Surrogate-model predictions

* hafnon, HfSiO4, magnesium substituting for silicon paired with yttrium in place of one hafnium atom: ML-predicted HSE06 (remark: shallow levels aren't counted) position of the +1/0 level above the VBM 0.48 eV
* 3C-SiC (space group F-43m), N on C's site next to Sb on C's site: ML-predicted HSE06 binding energy (Fermi level at mid-gap) -0.29 eV
* quartz (SiO2) (space group P3221), Hf_Si substitution beside B substituting for Si: ML-HSE06 (remark: shallow levels aren't counted) energy of the 0/-1 transition above the valence band top 2.1 eV
* monoclinic HfO2, F on O's site next to La on Hf's site: ML-estimated HSE06 (remark: shallow levels aren't counted) thermodynamic 0/-2 level above the valence band 5.6 eV
* wurtzite GaN, single O interstitial with the N_i defect as its nearest neighbour: ML-HSE06 binding energy (positive if they attract) (N_i(-1) + O_i(0) → N_i–O_i(-1)) 1.45 eV
* bixbyite Sc2O3, Ge on Sc's site next to Si on O's site: ML-HSE06 equilibrium binding energy at mid-gap 1.98 eV
* diamond, Be interstitial, q = +2: ML-r2SCAN long-range migration barrier 1.19 eV
* tetragonal SrTiO3, complex of barium at a strontium site and a nitrogen atom at an interstitial site: estimated HSE06 binding energy (positive if they attract) (Ba_Sr(0) + N_i(+2) → Ba_Sr–N_i(+2)) -0.08 eV